orthorhombic Ca<sub>2</sub>Si(100)/tetragonal AlGaAs<sub>2</sub>(100) [zincblende (110)] | ML-r²SCAN+rVV10 with HSE06 band edges | VBO (film − the substrate): 0.58 eV
Ti<sub>2</sub>IrPdCu<sub>2</sub>In<sub>2</sub> [#115] | ML-r²SCAN | room-temperature resistivity: 76 μΩ·cm
Y4Co2PtZn [R-3m] | ML-r²SCAN | bulk modulus K: 81 GPa
Rb2Mg(PCN)4·2H2O [C2/c] | ML-r²SCAN+rVV10 | m<sub>e</sub>*: 1.16 mₑ
CaO(001)–Pt<sub>3</sub>Sn(111) interface | ML-r²SCAN+rVV10 (remark: this method failed a lab check) | work of separation W<sub>sep</sub>: 1.08 J/m2
melt-quenched amorphous Te<sub>0.38</sub>Se<sub>0.29</sub>Ga<sub>0.19</sub>Si<sub>0.14</sub> | ML-r²SCAN+D3 (remark: a learned potential made the glass) | energy of formation: -0.26 eV/atom
Si<sub>12</sub>H<sub>10</sub>Cl<sub>3</sub>N<sub>2</sub>Au [#2], (1-10) surface, from the bulk band edges | ML-HSE | VBM depth below vacuum: 6.00 eV
amorphous SiO<sub>2</sub>/HfO<sub>2</sub> with a mixed-oxide dipole layer (75% Al, 25% Ba) | ML-r²SCAN (remark: a learned potential made the glass; this method failed a lab check; the HfO2 is largely crystalline) | threshold voltage shift: -0.402 V
ScAs on top of 4H-SiC(000-1) | ML-r²SCAN with HSE06 band edges (remark: this method failed a lab check) | n-type SBH: 2.25 eV
amorphous Mg<sub>2</sub>Nd<sub>2</sub>O<sub>5</sub>/single-layer MoS<sub>2</sub> heterojunction | ML-r²SCAN with hybrid band edges (remark: a learned potential made the glass; this method failed a lab check; 4f levels left out) | CBO (insulator − the semiconductor): 3.37 eV
CoSi<sub>2</sub>(111)–single-layer antimonene interface | ML-r²SCAN+rVV10 with HSE06 band edges (remark: this method failed a lab check) | n-type SBH: 1.02 eV
melt-quenched amorphous Ta<sub>0.82</sub>Ti<sub>0.18</sub>O<sub>2.41</sub> | ML-r²SCAN+rVV10 (remark: a learned potential made the glass) | volumetric mass density: 7.01 g cm⁻³
intermetallic YSc<sub>2</sub>Cu<sub>2</sub>Ga<sub>2</sub> [#166] | ML-r²SCAN | plasma energy ħω_p: 2.92 eV
amorphous Si<sub>x</sub>Hf<sub>1−x</sub>O<sub>2</sub> (x = 0.6)/InGaAs<sub>2</sub> heterojunction | ML-r²SCAN with hybrid band edges (remark: a learned potential made the glass; this method failed a lab check) | CBO (insulator − the semiconductor): 3.94 eV
Cd<sub>2</sub>SbS<sub>3</sub> [#164], (10-12) surface | ML-r²SCAN+rVV10 | work function Φ: 4.45 eV
magnesium beryllium sulfide (Mg<sub>2</sub>BeS<sub>3</sub>) [#9], (010) surface | ML-r²SCAN | E<sub>surf</sub>: 0.62 J/m2
Al<sub>0.4375</sub>Ga<sub>0.5625</sub>P<sub>0.6875</sub>Sb<sub>0.3125</sub>/ZnS<sub>1−x</sub>Se<sub>x</sub> (x = 0.875) heterojunction grown on GaAs(001) | ML-HSE06 with spin–orbit coupling (remark: this method failed a lab check) | VBO (first layer − the second layer): 1.02 eV
γ-lithium boronitride, (103) surface | ML-r²SCAN | E<sub>surf</sub>: 0.80 J/m2
H<sub>31</sub>C<sub>35</sub>N<sub>5</sub>O<sub>8</sub> [#9] | ML-r²SCAN+rVV10 | bulk modulus K: 13.9 GPa
intermetallic TiRhCuZn [#216] | ML-r²SCAN+D4 | shear elastic modulus: 40.0 GPa
La0.5Bi0.5ScO3/SrSnO3 on Ba0.5Sr0.5TiO3(001) | an ML model of a dielectric-dependent hybrid with spin–orbit coupling (remark: this method failed a lab check) | CBO (second layer − the first layer): -0.82 eV
Ba7Ca5 [C2/m] | ML-LDA | bulk modulus K: 12.3 GPa
MgIn2S4 [Imma], interstitial S | ML-HSE (remark: further charges may be stable) | (0/−) acceptor level above the valence band: 2.00 eV
copper tin antimonide (Cu<sub>6</sub>SnSb) [#187] | ML-r²SCAN, quasi-harmonic to first order | direction-averaged linear expansion coefficient α<sub>L</sub>(300 K) computed with the r2SCAN functional: 21.1 ppm/°C